monoclinic CaZn3GaSi (C2/m) / ML-DFT-HSE06 / predicted band-gap energy 0.0 eV
tetragonal PtRu5Ga4 (P4/mmm) / ML-DFT-HSE06 / predicted band-gap energy 0.0 eV
triclinic LuMoO4Cl (P-1) / ML-GW (G0W0@r2SCAN) / predicted band-gap energy 5.3 eV
Mn2Fe3Co10O20 (Imma) / ML-DFT-HSE06 / predicted band-gap energy 1.9 eV
triclinic PbSnO2F4 (P-1) / ML-DD-r2SCANH with spin-orbit coupling / predicted band-gap energy 4.4 eV
Ca4Bi2O9 (R-3c) / ML-DFT-HSE06 / predicted band-gap energy 3.1 eV
cubic Hg8Te7O (F-43m) / ML-DFT-HSE06 / predicted band-gap energy 0.0 eV
rhombohedral Ca2AsI (R-3m) / ML-DFT-HSE06 / predicted band-gap energy 2.2 eV
monoclinic C6H8F2Br2Pt (P2/c) / ML-DFT-HSE06 / predicted band-gap energy 3.5 eV
orthorhombic Ba3Ga3N5 (Pna21) / ML-DFT-HSE06 / predicted band-gap energy 2.7 eV
Nb3Cu4Si4 (Immm) / ML-DFT-HSE06 / predicted band-gap energy 0.0 eV
monoclinic HfP2S8 (C2/m) / ML-G0W0 with spin-orbit coupling / predicted band-gap energy 2.7 eV
CdHfN2 (I41/amd) / ML-DFT-HSE06 / predicted band-gap energy 1.7 eV
Bi2NiS4 (R-3m) / ML-HSE06+D3 / predicted band-gap energy 1.5 eV
triclinic Tl3In(PO4)2 (P-1) / ML-DFT-HSE06 / predicted band-gap energy 4.1 eV
monoclinic InPSe3S (C2/m) / ML-DFT-HSE06 / predicted band-gap energy 1.9 eV
monoclinic Ba4Mg2Ti3Sn6S24 (Cc) / ML-DFT-HSE06 / predicted band-gap energy 2.3 eV
monoclinic CsTaPS6 (P21/c) / ML-DFT-HSE06 / predicted band-gap energy 2.6 eV
tetragonal SrLaAlTiO6 (I-4) / ML-DFT-HSE06 / predicted band-gap energy 4.5 eV
monoclinic Au2Pd6Sn (C2/m) / ML-DFT-HSE06 / predicted band-gap energy 0.0 eV
trigonal ZrGePdO6 (P-31m) / ML-DFT-HSE06 / predicted band-gap energy 3.3 eV
Ba3Al2Ge3O12 (C2/m) / ML-DFT-HSE06 / predicted band-gap energy 5.0 eV
Rb2AgSbCl6 (P321) / ML-DFT-HSE06 / predicted band-gap energy 2.7 eV
monoclinic MgIn4Te7 (P21) / ML-HSEsol / predicted band-gap energy 1.6 eV